Surrogate-model predictions for real and hypothetical materials (not first-principles results):

| compound | method | remark | result |
|---|---|---|---|
| Ba₀.₅Ca₀.₅Hf₀.₂₅Ti₀.₇₅O₃/PbHf₀.₇₅Sn₀.₂₅O₃ interface on a (001) BaTiO₃ substrate | an ML model of a dielectric-dependent hybrid + spin-orbit coupling | this method failed a lab check | conduction band offset (PbHf₀.₇₅Sn₀.₂₅O₃ relative to Ba₀.₅Ca₀.₅Hf₀.₂₅Ti₀.₇₅O₃) 0.23 eV |
| K0.5Na0.5NbO3/CaZrO3 on K0.5Ag0.5Ta0.25Nb0.75O3(001) | an ML model of a dielectric-dependent hybrid + spin-orbit coupling | this method failed a lab check | conduction band offset (CaZrO₃ relative to K₀.₅Na₀.₅NbO₃) 2.75 eV |
| β-(Al₀.₇₅Lu₀.₂₅)₂O₃/β-Al₀.₇₅In₀.₂₅GaO₃ interface on a (−201) β-Ga₂O₃ substrate | an ML model of a dielectric-dependent hybrid + spin-orbit coupling | this method failed a lab check | conduction band offset (β-Al₀.₇₅In₀.₂₅GaO₃ relative to β-Al₁.₅Lu₀.₅O₃) -1.22 eV |
| K₀.₅Na₀.₅TaO₃/La₀.₅Bi₀.₅LuO₃ interface on a (001) SrHf₀.₇₅Sn₀.₂₅O₃ substrate | an ML model of a dielectric-dependent hybrid + spin-orbit coupling | this method failed a lab check | conduction band offset (La₀.₅Bi₀.₅LuO₃ relative to K₀.₅Na₀.₅TaO₃) 1.13 eV |
| SrGeO₃/Ba₀.₅Pb₀.₅Hf₀.₂₅Ti₀.₇₅O₃ interface on a (001) KTaO₃ substrate | an ML model of a dielectric-dependent hybrid + spin-orbit coupling | this method failed a lab check | conduction band offset (Ba₀.₅Pb₀.₅Hf₀.₂₅Ti₀.₇₅O₃ relative to SrGeO₃) 1.18 eV |
| β-Ga₂O₃/β-Al₀.₅In₀.₅GaO₃ interface on a (−201) β-Ga₂O₃ substrate | an ML model of a dielectric-dependent hybrid + spin-orbit coupling | this method failed a lab check | conduction band offset (β-Al₀.₅In₀.₅GaO₃ relative to β-Ga₂O₃) 0.11 eV |
| SrHf₀.₇₅Sn₀.₂₅O₃/La₀.₅Y₀.₅ScO₃ interface on a (001) PbSnO₃ substrate | an ML model of a dielectric-dependent hybrid + spin-orbit coupling | this method failed a lab check | conduction band offset (La₀.₅Y₀.₅ScO₃ relative to SrHf₀.₇₅Sn₀.₂₅O₃) 0.10 eV |
| β-Al₀.₂₅In₀.₅Ga₁.₂₅O₃/β-Al₀.₅In₀.₅GaO₃ interface on a (001) β-Al₀.₅Ga₁.₅O₃ substrate | an ML model of a dielectric-dependent hybrid + spin-orbit coupling | this method failed a lab check | conduction band offset (β-Al₀.₅In₀.₅GaO₃ relative to β-Al₀.₂₅In₀.₅Ga₁.₂₅O₃) 0.16 eV |